Values estimated by a neural network for real and hypothetical materials.

formula & theory & interfacial energy σ [J/m2] \\
\hline
TiSi2 on GaN(0001) & ML-r2SCAN meta-GGA & 0.84 \\
CaGe/Cd$_{2}$SeTe(001) stack & ML-r2SCAN meta-GGA & -1.26 \\
LaPt$_{2}$/CdS(0001) stack & ML-r2SCAN meta-GGA & -0.66 \\
YZn$_{12}$/AlSb(110) stack & ML-r2SCAN meta-GGA & 0.75 \\
PtSn4 on Si(110), with segregated Be & ML-r2SCAN meta-GGA & 0.72 \\
Sm/CdZnTe$_{2}$(110) stack & ML-r2SCAN meta-GGA & -2.28 \\
YH$_{2}$/AlGaN$_{2}$(0001) stack & ML-r2SCAN meta-GGA & 0.66 \\
ScRh3 on F-terminated diamond(110) & ML-r2SCAN meta-GGA & -3.61 \\
TaPd3 on In2AsP(110) & ML-r2SCAN meta-GGA & 0.47 \\
PdTe/InGaP$_{2}$(001) stack & ML-r2SCAN meta-GGA & 0.53 \\
Rh2P on AlP(001) & ML-r2SCAN meta-GGA & 1.02 \\
LaNi$_{3}$/diamond(110) stack & ML-r2SCAN meta-GGA & 3.47 \\
Mo/AlN(0001) stack & ML-r2SCAN meta-GGA & 2.90 \\
NbPd$_{3}$/SiGe(110) stack & ML-r2SCAN meta-GGA & 0.07 \\
Ir$_{2}$Si/InGaAs$_{2}$(110) stack & ML-r2SCAN meta-GGA & 0.96 \\
NiGa/InP(110) stack & ML-r2SCAN meta-GGA & 0.88 \\
TaC/GaSb(110) stack & ML-r2SCAN meta-GGA & 1.43 \\
HfSi2 on β-Ga2O3(-201) & ML-r2SCAN meta-GGA & -2.35 \\
K/β-Ga$_{2}$O$_{3}$($\bar{2}$01) stack & ML-r2SCAN meta-GGA & -1.27 \\
Nb3Pt on BAs(110) & ML-r2SCAN meta-GGA & 1.08 \\
V$_{3}$Ge/AlSb(001) stack & ML-r2SCAN meta-GGA & 1.19 \\
HfSi/GaAs(001) stack & ML-r2SCAN meta-GGA & 0.88 \\
ZrIr$_{3}$/InGaP$_{2}$(110) stack & ML-r2SCAN meta-GGA & 0.26 \\
YPt3 on BAs(001) & ML-r2SCAN meta-GGA & 0.40 \\